Estimated by a model fitted to DFT

4H-SiC [P63mc], nearest-neighbor pair of a C_i interstitial and substitutional titanium on the silicon sublattice by ML-predicted HSE06 -> binding energy associated with Ti_Si(0) + C_i(-2) → Ti_Si–C_i(-2) 1.52 eV
sapphire (Al2O3), Zn on Al's site next to interstitial N by ML-HSE06 (remark: shallow levels aren't counted) -> ε(0/-1) referenced to the valence band edge 3.39 eV
monoclinic HfO2 [P21/c], Be_Hf substitutional defect in the first coordination shell of the H interstitial by ML-HSE06 -> binding energy with the Fermi level at mid-gap 1.56 eV